Crystal	Symmetry	System	Functional	Remark	Result
NiLa2MoO6	P21/c	(001) surface, from the bulk band edges	ML-HSE06 hybrid DFT	-	ionization potential 3.36 eV
Sr₆Rb₂Si₄O₁₅	P2/c	Hᵢ, under the most favorable growth conditions for the defect	ML-r2SCAN with HSE06 band edges	further charges may be stable	defect formation energy at mid-gap 1.22 eV